Values estimated by a neural network for known or invented materials (not simulated directly)

## Pd3OS5 in P21/m
ML-r2SCAN+rVV10 results
estimated bandgap: 0.0 eV

## CsBa6In3Sn3Au in P21, No. 4
ML-r²SCAN results
estimated bandgap: 0.0 eV

## LaAs4Pd3Rh3 in C2, No. 5
ML-r²SCAN results
estimated bandgap: 0.0 eV

## Gd4AlO4Se3 in P2/m
ML-r²SCAN results
estimated bandgap: 1.0 eV